Approximate values from a learned model for possibly hypothetical materials.

With ML-r2SCAN+U and HSE06, we obtain for CaNiVO(SO$_4$)$_2$ (Pnma) a total infrared intensity of 9843 km/mol.

With ML-r2SCAN+rVV10, we obtain for tetragonal AgYTe$_2$ (100) covered by orthorhombic Ba$_2$ZnAs$_2$ (110) a shortest distance across of 3.16 Å.

With ML-r2SCAN meta-GGA, we obtain for SrMgNi$_2$Ge$_2$ (P$\bar{3}$m1) a density of 5.75 g/cm³.

Calculations on rubidium gold telluride (Rb2AuTe2) (Immm, #71) with ML-r2SCAN+rVV10 yield a cohesive energy with spin-orbit coupling of 2.81 eV/atom.

With ML-r2SCAN+U+rVV10, we obtain for V2Cr6O13 (P21/m) a largest atomic moment of 2.48 μB.

Calculations on Cd vacancy in Cd4Te3S (R3m) (in the growth that favours it most) with ML-r2SCAN+rVV10 with HSE06 band edges (remark: further charges may be stable) yield a formation energy with Fermi level at valence band top (charge 0) of 1.77 eV.

With ML-r2SCAN meta-GGA, we obtain for LuZnSn (P6$_3$mc) a plasmonic quality −ε1/ε2 at 633 nm of 0.01.

With ML-r2SCAN meta-GGA, we obtain for RbSm$_9$Ge$_4$O$_{24}$ (I4/m) a minimum lattice thermal conductivity of 1.11 W/(m K).